Estimates for ideal, clean interfaces

Nb (110) bonded to MnP-structured NiSi (210) by surrogate r²SCAN+rVV10 (remark: this method has passed no lab check, and failed one on pairs that react) -> ideal work of separation (W_sep) 3.7 J/m^2
P-4m2 AlGaAs2 (100) [zincblende (110)]/Pnma LaRhO3 (001) junction by surrogate r²SCAN+rVV10 -> separation work 2.5 J/m^2
Pnma HfSi(210) on Cmcm ScSi(001) by surrogate r²SCAN+rVV10 -> separation work 2.1 J/m^2
Im-3m Fe (110)/Pm-3m Sc3InN (110) junction by surrogate r²SCAN+rVV10 -> separation work 2.5 J/m^2
I4/mcm W2B (101)/P6/mmm TaB2 (0001) junction by surrogate r²SCAN+rVV10 -> separation work 5.8 J/m^2
NiAl(110) on TiSi2(001) (C49 structure) by surrogate r²SCAN+rVV10 (remark: this method has passed no lab check, and failed one on pairs that react) -> ideal work of separation (W_sep) 2.8 J/m^2
Cmcm MgTi2O5 (001)/Pnnm RuP2 (010) junction by surrogate r²SCAN+rVV10 -> separation work 0.9 J/m^2
P2/c ScNbO4(010) on Pnma Sr3GeO(010) by surrogate r²SCAN+rVV10 -> separation work 1.5 J/m^2